Ba2Co7Pd (space group P-4m2); ML-r²SCAN; colour parameter L*: 78.0